Approximate values from a learned model for materials that may not exist.

MnCu2TiO6 (space group R3, No. 146), at 300 K | ML-r2SCAN+U | heat-capacity-weighted anharmonic phonon linewidth as a percentage of frequency: 2.12
Y5In17N22 (space group P1), at 300 K | ML-r2SCAN | heat-capacity-weighted anharmonic phonon linewidth as a percentage of frequency: 0.72
Sm3Ga2Te3F9 (space group P63/mmc, No. 194), at 300 K | ML-r2SCAN | heat-capacity-weighted anharmonic phonon linewidth as a percentage of frequency: 2.98
Ba2Nb2O7 (space group C2/m, No. 12), at 300 K | ML-r2SCAN | heat-capacity-weighted anharmonic phonon linewidth as a percentage of frequency: 5.01
MnCoNiGeO5 (space group R-3, No. 148), at 300 K | ML-r2SCAN+U | heat-capacity-weighted anharmonic phonon linewidth as a percentage of frequency: 1.66
Mg8Ga4Sb3PN16 (space group I-4, No. 82), at 300 K | ML-r2SCAN | heat-capacity-weighted anharmonic phonon linewidth as a percentage of frequency: 0.59
Ca3ZnTa2O9 (space group C2/c, No. 15), at 300 K | ML-r2SCAN+U | heat-capacity-weighted anharmonic phonon linewidth as a percentage of frequency: 3.98
NaMg5CdInO8 (space group P-1, No. 2), at 300 K | ML-r2SCAN | heat-capacity-weighted anharmonic phonon linewidth as a percentage of frequency: 2.14
lutetium niobate (LuNbO4) (space group C2/c, No. 15), at 300 K | ML-r2SCAN | heat-capacity-weighted anharmonic phonon linewidth as a percentage of frequency: 2.49
Sr6Ta2Ge2O5 (space group P-3, No. 147), at 300 K | ML-r2SCAN+rVV10 | heat-capacity-weighted anharmonic phonon linewidth as a percentage of frequency: 2.23
NpS3 (space group P21/m), at 300 K | ML-r2SCAN+rVV10 | heat-capacity-weighted anharmonic phonon linewidth as a percentage of frequency: 1.38
BaB2O4 (space group C2/c), at 300 K | ML-r2SCAN | heat-capacity-weighted anharmonic phonon linewidth as a percentage of frequency: 3.27
CsBC4O8 (space group Cmcm), at 300 K | ML-r2SCAN | heat-capacity-weighted anharmonic phonon linewidth as a percentage of frequency: 4.68
Cu2Ta4O11 (space group C2221), at 300 K | ML-r2SCAN+U | heat-capacity-weighted anharmonic phonon linewidth as a percentage of frequency: 5.85
C21H16N2O (space group Cc, No. 9), at 300 K | ML-r2SCAN | heat-capacity-weighted anharmonic phonon linewidth as a percentage of frequency: 3.93
Gd2UHfO8 (space group R-3m), at 300 K | ML-r2SCAN | heat-capacity-weighted anharmonic phonon linewidth as a percentage of frequency: 2.39